# Predictions of a model fitted to DFT for materials that may not exist (not calculations)

With ML-r2SCAN+rVV10, we obtain for the Ni(111)/SnO$_{2}$(101) (rutile type) interface (remark: this method failed a lab check) a work of separation (WoS) of 2.22 J/m2.

With ML-r2SCAN+rVV10, we obtain for Ir(001) on Nb2O5(111) (B-type pentoxide structure) (remark: this method failed a lab check) a work of separation (WoS) of 1.40 J/m2.

With ML-r2SCAN+rVV10, we obtain for the Os(0001)/LaAlO$_{3}$(10$\bar{1}$4) (rhombohedral perovskite type) interface (remark: this method failed a lab check) a work of separation (WoS) of 1.43 J/m2.

With ML-r2SCAN+rVV10, we obtain for the K(110)/In$_{2}$O$_{3}$(110) (bixbyite structure) interface (remark: this method failed a lab check) a work of separation (WoS) of 1.26 J/m2.

With ML-r2SCAN+rVV10, we obtain for the Ba(110)/HfN(110) (rock salt type) interface (remark: this method failed a lab check) a work of separation (WoS) of 2.19 J/m2.

Calculations on the Sc(0001)/SrVO$_{3}$(110) (cubic perovskite type) interface with ML-r2SCAN+rVV10 (remark: this method failed a lab check) yield a work of separation (WoS) of 3.58 J/m2.

Calculations on Sr(111) on Ca-ended CaSnO3(010) (orthorhombic perovskite structure) with ML-r2SCAN+rVV10 (remark: this method failed a lab check) yield a work of separation (WoS) of 1.17 J/m2.

Calculations on Pt(111) on MgO(001) (rock salt structure) with ML-r2SCAN+rVV10 (remark: this method failed a lab check) yield a work of separation (WoS) of 0.99 J/m2.